Estimated by a model fitted to DFT

| formula | theory | remark | interface separation energy [J/m²] |
|---|---|---|---|
| cubic Mo3Si(111)/hexagonal Zr2N2S(0001) junction | ML-r²SCAN+rVV10 | this method failed a lab check: work of separation | 3 |